Output of a DFT surrogate for real and hypothetical materials

compound; symmetry; case; method; remark; result
orthorhombic Ge1 Mn1 Pd1; Ima2; -; ML-r2SCAN meta-GGA; -; incompressibility 120 GPa
Rb2YbNb2O7; P-4b2; -; ML-r2SCAN meta-GGA; -; incompressibility 120 GPa
monoclinic Ir1 Pt1 Se4(111) slab; P2/m; -; ML-r2SCAN+rVV10; -; E_vac − EF 5.48 eV
cubic As15 Cu6 Si1 Ti4 Zr9; I-43m; -; ML-r2SCAN meta-GGA; -; incompressibility 127 GPa
K2TiHF7; P-3; -; ML-r2SCAN+U; -; average electron effective mass 40 m₀
orthorhombic Be1 O3 V1; Pnma; -; ML-r2SCAN meta-GGA; -; hole effective mass mh* 4.1 m₀
monoclinic I1 Li1 O6 Sr2(011) slab; P2_1/c; from the bulk band edges; ML-HSE06 hybrid DFT; -; VBM depth below vacuum 6.16 eV
tetragonal Cu2 Ge4 Ta1 Zr1; P4mm; -; ML-r2SCAN meta-GGA; -; E_form -0.35 eV atom⁻¹
monoclinic K2SiS3 (potassium metathiosilicate); C2/m; -; ML-HSE06 hybrid DFT; -; high-frequency dielectric constant ε∞ 3.30
hexagonal Ti (titanium); P6_3/mmc; single chromium impurity atom; ML-r2SCAN meta-GGA; -; heat of solution with respect to the pure elemental solute 0.58 eV
tetragonal Hf3 Os2 Sr3; P4/mmm; -; ML-r2SCAN meta-GGA; -; incompressibility 38.8 GPa
BL Ni2PSe2; -; -; ML-r2SCAN+rVV10; this method failed a lab check; reversible work of separation per unit interface area 0.366 J/m²
hexagonal Cu1 Pt2 Sn3 Y3; P-62m; -; ML-r2SCAN meta-GGA; -; plasma frequency 2.91 eV
Zn0.4Ge0.34W0.17In0.09O1.72 glass; -; -; ML-r2SCAN+rVV10; a learned potential made the glass; formation energy per atom -1.82 eV atom⁻¹
cubic Nb1 Rh2(311) slab; Fd-3m; -; ML-r2SCAN+rVV10; -; E_vac − EF 4.52 eV
rhombohedral Ba4 Ca1 Nb2 O12 Sn1; R-3m; Ba interstitial (Ba_i); ML-r2SCAN with HSE06 band edges; further charges may be stable; trap level Et − Ev (0/-) 4.12 eV
TlAsS3; R3m; (11-20) surface; an ML model of the study of adsorption in HSE06+D4 (starting from r2SCAN's structures); -; hydrogen adsorption energy E_ads at the HSE06-D4 level 0.02 eV
Hf2CoIrSb2; I-42d; -; ML-DFT (PBEsol); -; incompressibility 163 GPa
film of RuAl(110) on GaN(10−10); -; -; ML-r2SCAN+rVV10; this method failed a lab check; interfacial cleavage energy 2.40 J/m²
film of Ir(111) on Sn-ended Zr2SnC(0001); -; -; ML-r2SCAN+rVV10; this method failed a lab check; interfacial cleavage energy 3.62 J/m²
FrHF2; I4/mcm; (111) surface; ML-r2SCAN meta-GGA; -; VBM depth below vacuum 6.75 eV
MgO(SeO3); P212121; -; ML-r2SCAN+D4; -; static relative permittivity 5.86
C7H5YO7S; P-1; -; ML-r2SCAN+rVV10; -; E_form -1.04 eV atom⁻¹
1L Bi2Se3 in contact with Rh(100); -; -; ML-r2SCAN+rVV10; -; unrelaxed work of adhesion 3.67 J/m²